Estimates for ideal, clean interfaces

- I-4 ZnIn2Te4(100) on Fm-3m SrS(100): ML-r2SCAN+rVV10 interface separation energy 0.3 J m⁻²
- tetragonal NbPd3(112)/tetragonal PbTiO3(100): ML-r2SCAN+rVV10 (remark: this method failed a lab check: work of separation) interface separation energy 1.71 J m⁻²
- CuAu-type NbIr(100)/orthorhombic perovskite NaMgF3(001): ML-r2SCAN+rVV10 (remark: this method failed a lab check: work of separation) interface separation energy 1.11 J m⁻²
- cubic V3Sn(110)/rhombohedral PdCoO2(0001): ML-r2SCAN+rVV10 interface separation energy 5.67 J m⁻²
- Sn(100) on top of B-terminated aluminium diboride-structured NbB2(0001): ML-r2SCAN+rVV10 (remark: this method has passed no lab check, and failed one on pairs that react) work of interfacial separation per unit area 1.63 J m⁻²
- cubic TmMg(110)/hexagonal Ti2AlC(0001): ML-r2SCAN+rVV10 interface separation energy 2.98 J m⁻²
- orthorhombic Bi2TeO5(100)/rhombohedral NaYS2(10-14): ML-r2SCAN+rVV10 interface separation energy 0.64 J m⁻²
- orthorhombic KAuO2(011)/tetragonal Bi2O2Te(101): ML-r2SCAN+rVV10 interface separation energy 0.6 J m⁻²
- trigonal SrMg2As2(0001)/cubic GaN(100): ML-r2SCAN+rVV10 interface separation energy 2.78 J m⁻²
- Im-3m Ta(110) on Pm-3m BaZrO3(110): ML-r2SCAN+rVV10 (remark: this method failed a lab check: work of separation) interface separation energy 2.02 J m⁻²
- R-3c NdAlO3(11-20) on F-43m GaN(110): ML-r2SCAN+rVV10 interface separation energy 2.13 J m⁻²
- Pnma YScO3(100) on Fd-3m Ge(110): ML-r2SCAN+rVV10 interface separation energy 1.34 J m⁻²
- cubic Rb2Se(110)/half-Heusler ThNiSn(110): ML-r2SCAN+rVV10 interface separation energy 0.94 J m⁻²
- hexagonal MoN(10-10)/MgCu2-type NdPt2(100): ML-r2SCAN+rVV10 interface separation energy 3.42 J m⁻²
- trigonal HfTe2(0001)/orthorhombic perovskite SrNbO3(010): ML-r2SCAN+rVV10 interface separation energy 1.08 J m⁻²
- Im-3m Na(111) on Pm-3m Ti3AlC(110): ML-r2SCAN+rVV10 interface separation energy 1.33 J m⁻²
- orthorhombic BiTi8O7(010)/rhombohedral Ba3Nb2O8(01-12): ML-r2SCAN+rVV10 (remark: this method failed a lab check: work of separation) interface separation energy 0.96 J m⁻²
- rhombohedral BiAlO3(11-20)/cubic LuNiSb(110): ML-r2SCAN+rVV10 interface separation energy 2.02 J m⁻²
- tetragonal AlGaAs2(100) [zincblende (110)]/orthorhombic MoO3(100): ML-r2SCAN+rVV10 interface separation energy 1.23 J m⁻²
- cubic Si(100)/hexagonal SrCuAs(10-10): ML-r2SCAN+rVV10 interface separation energy 1.46 J m⁻²
- Fm-3m GeTe(100) on Pnnm CaCl2(100): ML-r2SCAN+rVV10 interface separation energy 0.26 J m⁻²
- face-centered cubic Pt(111)/hexagonal NbN(10-10): ML-r2SCAN+rVV10 interface separation energy 2.84 J m⁻²
- wurtz-stannite AgCd2GaS4(100)/orthorhombic CaBr2(100): ML-r2SCAN+rVV10 interface separation energy 0.44 J m⁻²
- tetragonal Sr2ZnN2(001)/rhombohedral NaRhO2(10-14): ML-r2SCAN+rVV10 interface separation energy 1.09 J m⁻²
- L12 ThRh3(110)/rhombohedral SrZrN2(10-14): ML-r2SCAN+rVV10 (remark: this method failed a lab check: work of separation) interface separation energy 2.24 J m⁻²
- cubic Ge(111)/orthorhombic Pb3O4(110): ML-r2SCAN+rVV10 interface separation energy 1.04 J m⁻²
- hexagonal WC(11-20)/CsCl-type ErMg(110): ML-r2SCAN+rVV10 interface separation energy 3.49 J m⁻²
- cubic YZn(100)/hexagonal Zr(0001): ML-r2SCAN+rVV10 interface separation energy 3.08 J m⁻²
- orthorhombic SrSn(010)/monoclinic TaON(11-1): ML-r2SCAN+rVV10 (remark: this method failed a lab check: work of separation) interface separation energy 0.98 J m⁻²
- I-42d CdSiAs2(110) on Fm-3m Na2Se(111): ML-r2SCAN+rVV10 interface separation energy 0.28 J m⁻²
- R-3m Al4C3(0001) on F-43m ZnTe(111)B: ML-r2SCAN+rVV10 interface separation energy 0.22 J m⁻²
- trigonal Se(10-10)/rhombohedral RbLaSe2(0001): ML-r2SCAN+rVV10 interface separation energy 0.27 J m⁻²